tetragonal Al₂MgN₄Si (No. 121), Li_Mg center by ML-r2SCAN with HSE06 band edges (remark: further charges may be stable) => acceptor ionization energy (0/-1) 1.4 eV
rhombohedral As₄Cu₆S₁₂Zn₃ (No. 146), Vac_Zn center by ML-r2SCAN with HSE06 band edges (remark: further charges may be stable) => acceptor ionization energy (0/-1) 0.0 eV
SrCuPuSe3 (Cmcm), Pu on Sr's site by ML-r2SCAN+rVV10 with HSE06 band edges (remark: further charges may be stable) => acceptor ionization energy (0/-1) 1.3 eV
tetragonal Al₂GeN₄Zn (No. 121), P_N center by ML-r2SCAN with HSE06 band edges (remark: further charges may be stable) => acceptor ionization energy (0/-1) 4.4 eV